Output of a DFT surrogate for possibly hypothetical materials (not simulated directly).

- CsFr2Ca3H9 (R-3m): ML-r2SCAN shifted to the HSE06 gap E_onset (direct absorption, α = 1/μm) 3.9 eV